Task: estimate the ML-r2SCAN+rVV10 with HSE06 band edges result for α-In2Se3 monolayer (octahedral In down) contacted by IrO2(110) (remark: this method failed a lab check).
Answer: electron barrier 0.1 eV

Task: estimate the ML-r2SCAN+rVV10 result for PbSnTe2 (No. 160) (at 300 K).
Answer: isotopically pure lattice thermal conductivity 1.0 W/(m K)

Q: What does ML-r2SCAN+rVV10 with HSE06 band edges give for Zn(0001) deposited on Ta2O5(100)?
A: The electron barrier is 0.4 eV.

Task: estimate the ML-HSE06+SOC result for the GaP/In0.8125Al0.1875P0.6875Sb0.3125 heterojunction, pseudomorphic on InP(110) (remark: this method failed a lab check).
Answer: hole barrier from the first layer into the second -0.3 eV

Q: What does ML-r2SCAN+U and HSE06 give for AuHO2 (No. 14)?
A: The static dielectric constant is 7.

Q: What does ML-r2SCAN and r2SCAN+rVV10 give for tin(IV) iodide (No. 14)?
A: The static dielectric constant is 6.3.

Q: What does ML-r2SCAN+rVV10 give for Ca4BiSbI2 (P21/c) (at 300 K)?
A: The isotopically pure lattice thermal conductivity is 1.0 W/(m K).

Task: estimate the ML-r2SCAN+rVV10 with HSE06 band edges result for Pm-3m TbHg(100) on P63/mmc WS2(0001) (remark: this method failed a lab check; 4f levels left out).
Answer: electron barrier 0.5 eV